Output of a DFT surrogate:

cubic ZnS(100) contacted by C15 PrMg2(110), lattice match 2 was studied in ML-r2SCAN+rVV10 with HSE06 band edges (remark: this method failed a lab check; 4f levels left out), where its barrier height ΦBn equals 1.27 eV.
Within ML-r2SCAN+U, Ni5Al2O8 (space group C2/m) is found to have a shear modulus μ of 111 GPa.
Na2Li2Bi15 (space group R-3m) was studied in ML-r²SCAN, where its r2SCAN plasma frequency equals 3.30 eV.
Rb3LiO8 (space group Ama2, No. 40) was studied in ML-HSE06, where its predicted band gap Eg equals 2.25 eV.
Within ML-r2SCAN+U, Fe22Be7O40 (space group Cm, No. 8) is found to have a shear modulus μ of 85 GPa.
rhombohedral RbTbSe2(0001) on tetragonal PtS(101) was studied in ML-r2SCAN+rVV10 with HSE06 band edges (remark: 4f levels left out), where its valence band offset (film relative to the substrate) equals 1.01 eV.
Be2Al (space group I4/mmm, No. 139) was studied in ML-r²SCAN, where its compression modulus equals 112 GPa.
SrZrKF7 (space group Pmna, No. 53) was studied in ML-PBE0, where its predicted band gap Eg equals 9.40 eV.
Within ML-r2SCAN+U, Cr2Ca2O7 (space group P-1, No. 2) is found to have an electron effective mass m* of 7.5 m_e.
Ni3Sr2F10 (space group C2/m, No. 12) was studied in ML-r2SCAN+U, where its heat of formation equals -3.06 eV per atom.
ZnCu4Rh (100) (space group C2/m, No. 12) was studied in ML-r²SCAN, where its work function φ equals 4.59 eV.
GaAl2Mn2GeSb2 (space group I-42d, No. 122) was studied in ML-GW (G0W0 from r2SCAN), where its predicted band gap Eg equals 0.45 eV.
AgGeSbSe3 (space group Cc) was studied in ML-HSE06, where its optical dielectric constant equals 12.7.
Within ML-r²SCAN, Ru3ScC (space group Pm-3m, No. 221) is found to have a ρ(300 K) of 12.7 uOhm cm.
Al3Sr on amorphous Al2O3 with 4.5 O/nm² between them was studied in ML-r²SCAN (remark: a learned potential made the glass; this method failed a lab check), where its EWF equals 3.29 eV.
Within ML-r2SCAN+rVV10 with HSE06 band edges, 4H SiC(10-10) contacted by orthorhombic FeAl6(111) (remark: this method failed a lab check) is found to have a barrier height ΦBn of 1.68 eV.
Within ML-r2SCAN+rVV10 with HSE06 band edges, the Pd(001)/HfO2(001) (tetragonal zirconia type) interface is found to have a barrier height ΦBn of 2.34 eV.
The (110) surface of ScZr6N8 (space group Fm-3m) was studied in an ML model of the study of adsorption in HSE06 (starting from r2SCAN's structures), where its Ead of H using HSE06 equals -1.02 eV.
Ho2Zn2CuAu12 (space group Fm-3m) was studied in ML-r²SCAN (remark: 4f levels left out), where its predicted band gap Eg equals 0.00 eV.
Within ML-r2SCAN+rVV10, Nb2GeTe4 (2L) (remark: this method failed a lab check) is found to have an interfacial work of separation of 0.328 J/m².
Within ML-r²SCAN, the interface between Os3Al and a-HfSiO4 (remark: a learned potential made the glass) is found to have a work of separation W_sep without relaxation of 1.44 J/m².
Ag(111) on SiO2(001) (α-cristobalite structure) was studied in ML-r2SCAN+rVV10 (remark: this method failed a lab check), where its ideal work of separation (W_sep) equals 1.28 J/m².
Within ML-HSE06, Cr2Ni2Ge2O9 (0001) (space group P-3c1, No. 165) (from the bulk band edges) is found to have an E_vac − E_VBM of 6.41 eV.
Sn6Se5 (20-1) (space group C2/m, No. 12) was studied in ML-r2SCAN+rVV10, where its surface energy per unit area equals 0.32 J/m².